Surrogate-model predictions for known or invented materials:

* Sr6Ca4Mg5W5O30 in P21, strontium on the magnesium site, growth conditions giving the lowest defect formation energy: ML-r2SCAN with HSE06 band edges (remark: further charges may be stable) formation energy for E_F in the middle of the band gap 1.94 eV
* AlGaN2(000-1) with a TaV2 overlayer: ML-r2SCAN with HSE06 band edges (remark: this method failed a lab check) n-type Schottky barrier height 1.67 eV
* Zr2MnB2 (zirconium manganese boride) in Pnnm: ML-DFT-r2SCAN E_f -0.64 eV atom⁻¹
* RbAgSiO3 in C2/c: ML-DFT-HSE06 estimated bandgap 3.60 eV
* Cu2YGaO4 (copper yttrium gallium oxide) in P-3m1, chlorine substitutional on oxygen: ML-r2SCAN with HSE06 band edges (remark: further charges may be stable) transition level ε(1+/0) measured from the VBM 2.18 eV
* Y2Co3Ge (yttrium cobalt germanide) in R-3m, (01-12) facet: ML-DFT-r2SCAN electron work function 3.26 eV
* a-Si21.2Al12.4Ti1.8O64.6: ML-DFT-r2SCAN (remark: a learned potential made the glass) formation energy per atom -2.97 eV atom⁻¹
* Cs2Pb3Br8 in C2/m: ML-r2SCAN+rVV10 estimated bandgap 3.51 eV
* two-layer CrAsS4: ML-r2SCAN+rVV10 (remark: this method failed a lab check) work of separation W_sep 0.263 J m⁻²
* a-Zr14.8Y11.9Ga5.6Lu4.8O63: ML-r2SCAN+rVV10 (remark: a learned potential made the glass) modulus of elasticity 124 GPa
* Fr2ZrO3 in Cmcm: ML-DFT-HSE06 estimated bandgap 4.85 eV
* Rb3K3ZnF8 (rubidium potassium zinc fluoride) in R-3m: ML-DFT-r2SCAN effective hole mass 19.4 m0
* Ba2SrO3 (barium strontium oxide) in P-3m1: ML-DFT-r2SCAN effective hole mass 1.54 m0
* crystalline TiN on amorphous Al2O3 with 4.5 O/nm² between them: ML-DFT-r2SCAN (remark: a learned potential made the glass; this method failed a lab check) WF_eff 5.42 eV
* NaBa4P3 (sodium barium phosphide) in R-3m: ML-r2SCAN+rVV10 estimated bandgap 0.94 eV
* InGa3S4 (indium gallium sulfide) in Pnma: ML-r2SCAN+rVV10 conduction-band effective mass 0.51 m0
* MgCdSe2 (magnesium cadmium selenide) in P-4m2, nickel substitutional on magnesium: ML-DFT-HSE06 (remark: further charges may be stable) transition level ε(1+/0) measured from the VBM 0.19 eV
* ZnTe(110) with a RhSn2 overlayer: ML-DFT-r2SCAN interface energy per unit area 0.87 J m⁻²
* Al16S17 (aluminum sulfide) in P2, (100) facet: ML-r2SCAN+rVV10 surface energy per unit area 0.46 J m⁻²
* Mg8ZnIn2 intermetallic in Immm: ML-DFT-r2SCAN bulk elastic modulus 43.7 GPa
* TaC(110) (rock salt type)/K(110) interface: ML-r2SCAN+rVV10 (remark: this method failed a lab check) W_sep 1.48 J m⁻²
* Bi(0001) on Sr-ended SrHfO3(010) (orthorhombic perovskite structure): ML-r2SCAN+rVV10 with HSE06 band edges n-type Schottky barrier height 3.57 eV
* Ba5Ag3 in I4/mcm, (110) surface: ML-DFT-r2SCAN electron work function 2.38 eV
* a-GePTeS (atomic ratio Ge:P:Te:S = 11:10:36:43): ML-r2SCAN with HSE06's shift (remark: a learned potential made the glass; this method failed a lab check) estimated Tauc gap 0.98 eV
* Y12Mg7Zn4CuAu12 in P6/mmm: ML-DFT-r2SCAN E_f -0.72 eV atom⁻¹
* Lu11O15N in P1, N and O on each other's sites, charge: 0: ML-DFT-r2SCAN formation energy of a close antisite pair 0.17 eV
* Ba2GeO4 (001) in Pnma, from the bulk band edges: ML-DFT-r2SCAN ionisation energy 4.58 eV
* C18H14N4O2S in P-1: ML-r2SCAN+rVV10 bulk elastic modulus 13.2 GPa
* a-Si22.6Mg10.5Y4.5O62.4: ML-r2SCAN+rVV10 (remark: a learned potential made the glass) modulus of elasticity 87 GPa
* MgCoS2 (magnesium cobalt sulfide) in Pna21: ML-DFT-r2SCAN r2SCAN electronic dielectric constant 5.31
* crystalline Cr3NbN4 on amorphous HfO2: ML-DFT-r2SCAN (remark: a learned potential made the glass) work per unit area to separate the interface without relaxation 1.99 J m⁻²
* L21 Pd2TiIn: ML-DFT-r2SCAN bulk resistivity at room temperature 92 μΩ cm